YNi6Si (space group P4/mmm); ML-DFT (r2SCAN); elastic constant (C66): 88.6 GPa
InAu5Sc6 (space group Immm); ML-DFT (r2SCAN); resistivity times mean free path along best axis: 13.1 ×10⁻¹⁶ Ω m²
In4Ge3O12 (space group P1), chromium on the germanium site (Cr_Ge); ML-DD-RSH-CAM (remark: further charges may be stable); transition level below conduction band (+1/0): 1.83 eV
Al2Ga2MgSr (space group P-3m1); ML-DFT (r2SCAN); permittivity at 633 nm (ε1): -4.7
Ni6GaZn3V2 (space group P4/mmm); ML-DFT (r2SCAN); interband ε2 (1.5 eV): 26.9
krautite (MnHAsO4·H2O), (021) surface plane, from the bulk band edges; ML-hybrid DFT (HSE06); electron affinity: 3.02 eV
RbScSi2O6 (space group P2/c); ML-r²SCAN + SOC; conduction spin splitting coefficient α: 0.0000 eV Å
Ba2SrTa2O5N2 (space group C2); ML-r²SCAN, of the electrons alone, at long wavelengths; birefringence: 0.371
C10H10O6 (space group F222); ML-r²SCAN + SOC; valence spin splitting coefficient α: 0.0001 eV Å
AlGaCO (space group P63mc); ML-r²SCAN + SOC; conduction spin splitting coefficient α: 0.0612 eV Å
Ti5O6 (space group P63/mcm); ML-DFT (r2SCAN); sunlight absorbed by an opaque piece: 41.9 %
Sc-terminated ScB2(0001) (aluminium diboride structure) with a TiAl(101) overlayer; ML-r²SCAN+rVV10 (remark: this method failed a lab check); work of adhesion (at most twice the metal's surface energy): 3.16 J/m²